Estimated by a model fitted to DFT

| compound | functional | remark | W_sep [J m-2] |
|---|---|---|---|
| SnTe(110)/DyNiSb(110) stack | ML-estimated r2SCAN+rVV10 | - | 1.5 |
| TiC(100)/LaMg2(110) stack | ML-estimated r2SCAN+rVV10 | - | 2.1 |
| NdCd(100)/BaCl2(001) stack | ML-estimated r2SCAN+rVV10 | this method failed a lab check: work of separation | 0.7 |
| Ni2Si(101) (Co2Si structure) with a Ce(111) overlayer | ML-estimated r2SCAN+rVV10 | this method has passed no lab check, and failed one on pairs that react | 3.4 |